Surrogate-model predictions

Calculations on Li on Al's site next to interstitial H in α-Al2O3 [R-3c] with ML-HSE06 (remark: shallow levels aren't counted) yield a ε(-1/-3) referenced to the valence band edge of 6.66 eV.